Rough figures, taken from calculations and perturbed at random

* ferroelectric orthorhombic HfO2, first-neighbour pair formed by one Al atom in place of a host Hf atom and the Sc_Hf substitutional defect: approximate HSE06 (remark: the host may rearrange around Al_Hf–Sc_Hf(0)) binding energy, neutral complex from neutral partners 1.71 eV
* wurtzite GaN, Cd_Ga substitution beside substitutional Be on the Ga sublattice: approximate HSE06 pair binding energy at total charge -1 -0.01 eV